Learned estimates of DFT results for real and hypothetical materials (not calculations).

[ML-DFT (r2SCAN)] Hf2SnO5 in Pnma, (121) surface, from the bulk band edges: VBM depth below vacuum = 5.50 eV
[ML-hybrid DFT (HSE06)] Ca3Hf2VO9 in C2/m, (100) surface, from the bulk band edges: VBM depth below vacuum = 5.99 eV